Output of a DFT surrogate for known or invented materials (not simulated directly)

an ML model of a learned potential run on amorphous silicon aluminum oxynitride (Si0.51Al0.49O1.029N0.484) finished: density = 2.78 g/cm³